Estimates from a network trained on simulations for real and hypothetical materials.

With ML-DFT-r2SCAN, we obtain for ScPd on CdTe(001) an interfacial energy σ of 0.03 J m-2.
Calculations on an Ag3Sb/AlN(10-10) stack with ML-DFT-r2SCAN yield an interfacial energy σ of 1.99 J m-2.